1. Ge(001) covered by Pd5B2: ML-r²SCAN interface energy E_int 0.3 J/m2
2. Ni3B on AlGaSb2(001): ML-r²SCAN interface energy E_int 0.7 J/m2
3. β-Ga2O3(100) covered by Y3Au2: ML-r²SCAN interface energy E_int -4.8 J/m2
4. CdSe(000-1) covered by Rh2Si: ML-r²SCAN interface energy E_int 1.2 J/m2
5. ZnSe(001) covered by Pb: ML-r²SCAN interface energy E_int 0.3 J/m2
6. GaSb(110) covered by Nb: ML-r²SCAN interface energy E_int 0.5 J/m2
7. Si(001) covered by TiB: ML-r²SCAN interface energy E_int 1.3 J/m2
8. GaN(000-1) covered by LaZn: ML-r²SCAN interface energy E_int 0.2 J/m2
9. ZrPd3 on InGaAs2(001): ML-r²SCAN interface energy E_int 1.0 J/m2
10. Au5Sn on 3C-SiC(001): ML-r²SCAN interface energy E_int 0.9 J/m2
11. O-terminated diamond(001) covered by NiB: ML-r²SCAN interface energy E_int -1.4 J/m2
12. ZnS(110) covered by Sc3RuC4: ML-r²SCAN interface energy E_int -0.8 J/m2
13. AlN(10-10) covered by Er5Si3: ML-r²SCAN interface energy E_int 1.5 J/m2
14. CdSe(000-1) covered by La5Si3: ML-r²SCAN interface energy E_int -2.1 J/m2
15. ScNiGa2 on Ge(110): ML-r²SCAN interface energy E_int 0.6 J/m2
16. AlN(10-10) covered by PtGa2: ML-r²SCAN interface energy E_int 2.0 J/m2
17. AlGaN2(000-1) covered by Hf5Si3: ML-r²SCAN interface energy E_int 0.3 J/m2
18. GaN(0001) covered by Mo3Si: ML-r²SCAN interface energy E_int 1.9 J/m2
19. AlP(001) covered by ScCu: ML-r²SCAN interface energy E_int -0.5 J/m2
20. 4H-SiC(000-1) covered by AuIn2: ML-r²SCAN interface energy E_int 1.9 J/m2
21. WB2 on Si(001), with segregated Ge: ML-r²SCAN interface energy E_int 1.6 J/m2
22. RhTe on GaAs(001): ML-r²SCAN interface energy E_int 0.6 J/m2
23. Be2Fe on Si(110): ML-r²SCAN interface energy E_int 1.7 J/m2
24. Nb2AlC on ZnTe(001): ML-r²SCAN interface energy E_int 0.6 J/m2